According to ML-r2SCAN with HSE06 band edges, an O self-interstitial in W2Li2O7 [P-1] (remark: further charges may be stable) has a (0/+) CTL above the VBM of 1.71 eV.
According to ML-DFT-r2SCAN, AlScY [P-62m] has a ρ(300 K) of 87 μΩ cm.
According to ML-DFT-r2SCAN, GaSc2 [I4/mcm] has a predicted E_g of 0.00 eV.
According to ML-DFT-r2SCAN, Pt5MnTi4 [Pmmm] has a ΔE_f of -0.93 eV/atom.
At the ML-r2SCAN+rVV10 level, Zn2TlLiS4 [I-42m] shows a ΔE_f of -0.86 eV/atom.
According to ML-r2SCAN+rVV10, the monolayer BiOCl/VN (100) interface has a rigid work of separation of 0.42 J/m².
At the ML-r2SCAN+rVV10 level, the AlPr2LaP4(110) surface [Ima2] shows an E_surf of 1.03 J/m².
According to ML-DFT-r2SCAN, the CrSc2TeO8(170) surface [Cmmm] has an ionization potential of 6.33 eV.
At the ML-DD-RSH-CAM level, a vanadium-on-S antisite defect in VPb15S48 [P1] (remark: further charges may be stable) shows an acceptor ionization energy (-/0) of 1.20 eV.
At the ML-DFT-r2SCAN level, In2Ba2Se5 [Pbca] shows a modulus of rigidity of 16.4 GPa.
According to ML-DFT-r2SCAN, amorphous B55Zn24Ta11Al10 oxide (remark: a learned potential made the glass) has a static relative permittivity of 7.6.
According to ML-r2SCANh, brownmillerite In2Ba2O5 has a static relative permittivity of 13.7.
At the ML-DFT-HSE06 level, arsenic-tellurium-sulfur glass (30 at.% As, 63 at.% Te and 7 at.% S) (remark: a learned potential made the glass) shows a predicted band gap E_g excluding band-tail states of 1.33 eV.
At the ML-DFT-r2SCAN level, TiRuGe [Ima2] shows an incompressibility of 202 GPa.
At the ML-r2SCAN+rVV10 level, antifluorite Mg2Si (110) with a hexagonal PtSb (10-11) overlayer (remark: this method failed a lab check) shows a work of separation per unit area of 2.06 J/m².
According to ML-r2SCAN with HSE06 band edges, a Ca-on-S antisite defect in Ca4OS3 [Pmn21] (at the allowed chemical potentials that minimize its formation energy) (remark: further charges may be stable) has a formation energy (E_F = E_g/2) of 1.46 eV.
According to ML-DFT-r2SCAN, the Ru2SrB2(111) surface [Fddd] has an O adsorption energy (r2SCAN) of -1.56 eV.
At the ML-r2SCAN and r2SCAN+rVV10 level, HfAg2K2S4 [P-1] shows an electronic dielectric constant of 4.73.
At the ML-r2SCAN with HSE06's shift level, amorphous Ge19S36Te45 (remark: a learned potential made the glass; this method failed a lab check) shows a predicted band gap energy by the Tauc method of 0.92 eV.
According to ML-DFT-r2SCAN, SrCa7Sc8Ga8 [P63/mmc] has a plasma energy ħω_p of 1.16 eV.
According to ML-DFT-r2SCAN, RhInO3 [R3c] has a predicted E_g of 1.13 eV.
At the ML-r2SCAN+rVV10 level, Mg19.8W15.6O60.7N3.9 glass (remark: a learned potential made the glass) shows a gravimetric density of 5.34 g cm⁻³.
According to ML-DFT-r2SCAN, Hg2SnSiN4 [I-4] has an electron effective mass m* of 0.104 mₑ.
At the ML-DFT-PBEsol level, the Th3P4-type Ce3S4(100) surface shows a work function of 2.91 eV.